These calculated values have been blurred a little, so none is exact.

The approximate r2SCAN+rVV10 with HSE06 band edges result for the valence offset (film less substrate) of an In4Sn3O12(001)/KNdS2(0001) junction (remark: 4f levels left out) is about -2.50 eV.
The short answer is that the approximate r2SCAN+rVV10 with HSE06 band edges valence offset (film less substrate) for F-43m GaN(110) on Pna21 BeSiN2(010) is about 1.0 eV.
Turning to a BaZrO3(100)/InGaO3(11-20) junction, the approximate r2SCAN+rVV10 with HSE06 band edges valence offset (film less substrate) amounts to -0.05 eV.
At the approximate r2SCAN+rVV10 with HSE06 band edges level, the valence offset (film less substrate) for a cubic GaN(110)/BaZnF4(110) junction is about 1.97 eV.
The approximate r2SCAN+rVV10 with HSE06 band edges data give the valence offset (film less substrate) for a Te3SeO8(001)/PrCuS2(001) junction (remark: 4f levels left out) as about -1.64 eV.
If you need the valence offset (film less substrate) for an AgAlTe2(101)/HfSe3(001) junction, approximate r2SCAN+rVV10 with HSE06 band edges gives about 0.2 eV.
The approximate r2SCAN+rVV10 with HSE06 band edges prediction for the valence offset (film less substrate) of a MoO3(100)/SnO(001) junction is about -2.73 eV.
The predicted valence offset (film less substrate) for P3121 BeF2(10-10) on P63/mmc InSe(0001), using approximate r2SCAN+rVV10 with HSE06 band edges, is -6.42 eV.
For a cubic HfO2(110)/GeAsSe(001) junction, approximate r2SCAN+rVV10 with HSE06 band edges gives the valence offset (film less substrate) as -0.35 eV.
In approximate r2SCAN+rVV10 with HSE06 band edges, the valence offset (film less substrate) associated with a K2PtS2(011)/InP(110) junction is 1.14 eV.
For a TaON(11-1)/MgSe2(100) junction, we find the approximate r2SCAN+rVV10 with HSE06 band edges valence offset (film less substrate) to be -1.62 eV.
